Estimated by a model fitted to DFT

According to ML-estimated r2SCAN+rVV10, Pm-3m TbMg(100) on P-3m1 CaMg2N2(10-11) (remark: this method failed a lab check: work of separation) has a work of separation of 1.56 J/m².